Estimated by a model fitted to DFT

| Formula | Theory | Remark | Work of separation [J/m²] |
|---|---|---|---|
| Ru5Si3 (010) (Pbam) deposited on TiSe2 (0001) (P-3m1) | surrogate r²SCAN+rVV10 | - | 1.3 |
| I4/mmm In(110) on Pnma SrHfO3(010) | surrogate r²SCAN+rVV10 | this method failed a lab check: work of separation | 0.7 |